Estimates from a network trained on simulations

Crystal & Symmetry & Case & Functional & Remark & Result \\
\hline
amorphous Ge61Te28Se11 & - & - & ML-r2SCAN+rVV10 & a learned potential made the glass & material density 5.31 g cm⁻³ \\
hexagonal Mg(10-11)/cubic Rh2P(100) interface & - & - & ML-r2SCAN+rVV10 & this method failed a lab check & work of separation 3.78 J/m2 \\
rhombohedral Cr2GeVSe6 & R3, no. 146 & (01-15) face & ML-RPBE & - & E_ads(H) from RPBE 0.12 eV \\
monoclinic Pa3TaTi16Te4Se12 & C2/m, no. 12 & - & ML-DFT-r2SCAN & - & bulk modulus B0 91 GPa \\
LuRu3B2 & P6/mmm & (10-11) surface & ML-DFT-r2SCAN & - & surface formation energy 2.45 J/m2 \\
monoclinic I2KCo(CN)6 & P2_1/c, no. 14 & - & ML-DFT-r2SCAN & - & static εr 4.56 \\
KGd4Tl3Au4Se12 & Cmcm & at 300 K & ML-r2SCAN+rVV10 & - & lattice thermal conductivity κ_pure of isotopically pure material 0.47 W m-1 K-1 \\
tetragonal Ca4As2O & I4/mmm, no. 139 & Ca-site Na & ML-DFT-HSE06 & further charges may be stable & transition level ε(0/+1) measured from the VBM 0.01 eV \\
Mn3Nb9GaCu4 & P2/m & (30-2) surface & ML-DFT-r2SCAN & - & WF 4.27 eV \\
monoclinic Ba2AlSe4 & P2_1/c, no. 14 & - & ML-r2SCAN+rVV10 & - & modulus of rigidity (G) 16.3 GPa \\
rhombohedral K3TaTe3S & R3m, no. 160 & - & ML-r2SCAN+rVV10 & - & bulk modulus B0 15.7 GPa \\
rhombohedral Zr8Si9Te8 & R3, no. 146 & - & ML-r2SCAN+rVV10 & - & bulk modulus B0 54 GPa \\